Estimated by a model fitted to DFT

When Cu<sub>15</sub>Si<sub>4</sub> (100) deposited on V<sub>5</sub>Si<sub>3</sub> (110) is calculated with ML-r²SCAN+rVV10, the interfacial work of separation is 3.83 J/m2.
When Fm-3m Cu(110) on I4/m Zr5Te4(100) is calculated with ML-r²SCAN+rVV10, the interfacial work of separation is 1.11 J/m2.
We ran ML-r²SCAN+rVV10 on MgCu<sub>2</sub> (110) deposited on rhombohedral CuAlO<sub>2</sub> (01-12) (remark: this method failed a lab check: work of separation) and found that its interfacial work of separation is 1.2 J/m2.
We ran ML-r²SCAN+rVV10 on Imma BaAg2(011) on Pm-3m Sc3InN(110) and found that its interfacial work of separation is 1.64 J/m2.